Estimates for ideal, clean interfaces

[ML-estimated r²SCAN+rVV10] BaWO4(101) (scheelite type) covered by Ni(111) (remark: this method failed a lab check: a work of adhesion's change between two substrates): work of separation = 0.69 J/m²
[ML-estimated r²SCAN+rVV10] orthorhombic PdGe(101)/orthorhombic IrSi(011) stack: work of separation = 2.49 J/m²
[ML-estimated r²SCAN+rVV10] cubic ZrMo2(110)/rhombohedral RbLaS2(10-14) stack (remark: this method failed a lab check: work of separation): work of separation = 1.5 J/m²
[ML-estimated r²SCAN+rVV10] P42/nmc HfO2(101) on P63/mmc Li3P(0001): work of separation = 0.86 J/m²
[ML-estimated r²SCAN+rVV10] Fd-3m LiGa(111) on P63/mmc Pm(0001): work of separation = 1.64 J/m²
[ML-estimated r²SCAN+rVV10] SrO-terminated SrTiO3(001) (cubic perovskite type) covered by Tl(0001) (remark: this method failed a lab check: a work of adhesion's change between two substrates): work of separation = 0.49 J/m²
[ML-estimated r²SCAN+rVV10] tetragonal ZrH2(101)/cubic CoAl(110) stack: work of separation = 2.71 J/m²
[ML-estimated r²SCAN+rVV10] tetragonal TiAl(101)/orthorhombic PtGe(001) stack: work of separation = 2.81 J/m²
[ML-estimated r²SCAN+rVV10] C2/m TaTe2(20-1) on Pm-3m ZrIr3(111): work of separation = 1.74 J/m²
[ML-estimated r²SCAN+rVV10] cubic La(111)/tetragonal Ni3P(110) stack: work of separation = 2.91 J/m²
[ML-estimated r²SCAN+rVV10] hexagonal Tc(10-10)/hexagonal MoSe2(0001) stack (remark: this method failed a lab check: work of separation): work of separation = 1.42 J/m²
[ML-estimated r²SCAN+rVV10] orthorhombic perovskite LaCrO3(100)/tetragonal MgF2(110) stack: work of separation = 0.86 J/m²
[ML-estimated r²SCAN+rVV10] Fm-3m ThGe(100) on Cmcm CaAg(111): work of separation = 1.42 J/m²
[ML-estimated r²SCAN+rVV10] fcc Cu(100)/cubic MgSe2(100) stack (remark: this method failed a lab check: work of separation): work of separation = 1.34 J/m²
[ML-estimated r²SCAN+rVV10] Fm-3m LuS(100) on P-4m2 Si3Ge(110) [diamond structure (100)] (remark: this method failed a lab check: work of separation): work of separation = 1.95 J/m²
[ML-estimated r²SCAN+rVV10] tetragonal ZnGa2Te4(100)/tetragonal ZnSnAs2(100) stack: work of separation = 0.78 J/m²